Estimated by a model fitted to DFT

| Crystal | Theory | W_sep [J m⁻²] |
|---|---|---|
| film of P-3m1 SnS2 (0001) on Fm-3m Na2Se (111) | estimated r2SCAN+rVV10 | 0.3 |